Estimates, from a fitted model

For each compound: ML-estimated highest zone-centre phonon frequency [cm⁻¹]; ML-estimated mean atomic volume [Å³]
NaTi(GeO3)2 | 902, 12.04
WEu3Se6Br3 | 277, 27.2
Rb0.95Ba2SeS | 195, 36.8
Sm0.2Gd0.8FeAsO | 497, 16.34
Si0.96Sn0.04 | 522, 20.7
Cs2PdC4N4 | 2353, 23.4
Ho2Zr | 144, 28.4
Zn1.9Fe0.1CrO4 | 743, 11.06
BaSm2MnO6 | 677, 13.77
NaF0.15I0.85O4 | 892, 14.34
ScTe3Ru3N7 | 751, 14.10
Sr2NiSO6 [Fm-3m] | 1018, 11.87
PtNa2F4 | 535, 13.72
Hf0.66Zr0.34SiO4 | 1030, 10.91
Y7CaBr12 [R-3, no. 148] | 246, 30.9
InNiZr | 235, 17.81